Machine-learning estimates, not calculations

Formula & Theory & Remark & Work of separation [J m⁻²] \\
\hline
Ti$_{2}$InN(0001)/Nd$_{2}$O$_{2}$Te(103) & estimated r2SCAN+rVV10 & this method failed a lab check: work of separation & 2.07 \\
NbP(103)/MoSi$_{2}$(110) & estimated r2SCAN+rVV10 & - & 2.66 \\